Approximate values from a learned model for real and hypothetical materials (not first-principles results).

[ML-r²SCAN+rVV10] V-terminated vanadium diboride (0001)/platinum(001) interface: interfacial distance = 1.99 Å
[ML-r²SCAN+rVV10] sodium oxide (110)/niobium(110) interface: interfacial distance = 2.18 Å
[ML-r²SCAN+rVV10] zirconium carbide (001)/osmium(0001) interface: interfacial distance = 1.87 Å
[ML-r²SCAN+rVV10] Zr(0001) on TiN(110) (rock salt structure): interfacial distance = 1.91 Å
[ML-r²SCAN+rVV10] lead(II) oxide (001)/rhodium(111) interface: interfacial distance = 2.44 Å
[ML-r²SCAN+rVV10] zirconium carbide (110)/platinum(001) interface: interfacial distance = 1.80 Å
[ML-r²SCAN+rVV10] Si-terminated trivanadium silicide (111)/cadmium(0001) interface: interfacial distance = 1.82 Å
[ML-r²SCAN+rVV10] tin monoxide (001)/nickel(111) interface: interfacial distance = 2.17 Å
[ML-r²SCAN+rVV10] Ru(0001) on GaN(11−20) (wurtzite structure): interfacial distance = 2.00 Å
[ML-r²SCAN+rVV10] Ag(001) on NbSi2(0001) (C40 structure): interfacial distance = 2.26 Å
[ML-r²SCAN+rVV10] barium tungstate (001)/copper(001) interface: interfacial distance = 2.04 Å
[ML-r²SCAN+rVV10] platinum silicide (011)/magnesium(0001) interface: interfacial distance = 1.76 Å